{"compound": "RbMgSb", "space_group": "#36", "method": "ML-HSE06", "predicted energy gap [eV]": 1.63}
{"compound": "FeNiGe2O6", "space_group": "#15", "method": "ML-HSE06", "predicted energy gap [eV]": 1.71}
{"compound": "LiHgPuO5", "space_group": "#15", "method": "ML-HSE06", "predicted energy gap [eV]": 2.62}
{"compound": "Fr2Mn(SO4)2·2H2O", "space_group": "#2", "method": "ML-HSE06", "predicted energy gap [eV]": 5.56}
{"compound": "Ge3F8", "space_group": "#14", "method": "ML-HSE06", "predicted energy gap [eV]": 5.90}
{"compound": "Lu6SeO12", "space_group": "#148", "method": "ML-HSE06", "predicted energy gap [eV]": 3.52}
{"compound": "K3UAu2Br6", "space_group": "#12", "method": "ML-HSE06", "predicted energy gap [eV]": 2.22}
{"compound": "BaMgSi2P4", "space_group": "#82", "method": "ML-HSE06", "predicted energy gap [eV]": 1.56}